Estimates, from a fitted model

# ML-estimated bandgap [eV]; ML-estimated high-frequency dielectric constant; ML-estimated enthalpy of formation ΔH_f [eV per atom]; ML-estimated bulk modulus [gigapascals]; ML-estimated volume per atom V₀ [Å³]
Nd1.94Eu0.06O3: 4.89 4.1 -3.7 140 16.1
Cu3BPO7 (P-6, hexagonal): 2.86 3.4 -1.7 80 10.9
Si0.85Ge0.15As2: 1.06 12 -0.13 42 22
Y2Zn2GeO7: 4.53 3.5 -2.8 140 12.5
Ga17H17Se2: 3.07 5.8 -0.11 28 15.2
Ca0.94Sr0.06I2: 5.87 3.6 -1.9 15 41
Sr3PO5F: 6.40 2.8 -3.4 90 14.5
KSnNaS3: 2.76 4.0 -1.1 20 27
Tl2KCrI6: 1.27 5.3 -0.8 14 39
Bi4Se8Ti: 0.35 20 -0.50 45 27
RbP0.03As0.97O2: 3.92 2.8 -1.7 23 19.6
LiAl3H10: 5.03 3.6 -0.10 29 9.7
RbCoH4F3O2: 3.98 2.2 -1.7 28 11.4
Nd2Y3CoO9: 2.43 4.3 -3.4 160 13.1
Cs3CuBi3Se7: 0.72 9 -0.74 25 33
ZrCdO3: 4.31 4.2 -2.8 160 12.9
Na2CaW2O8: 4.45 3.2 -2.5 54 14.0
Cs0.2Rb1.8Se2: 1.90 3.5 -1.1 16 39
CuScPbS0.86Se2.14: 1.03 10 -1.1 54 22
KLi2Sb: 1.49 6.4 -0.64 21 26
Cr0.96Mo0.04Br2: 2.71 4.0 -1.0 19 27
NaYb(PO3)2: 2.90 2.7 -2.8 70 13.3
LiVCo0.4Cu0.6O4: 1.98 4.5 -2.1 90 10.5
KV2F7 (P2/m, monoclinic): 3.98 2.2 -3.2 55 13.4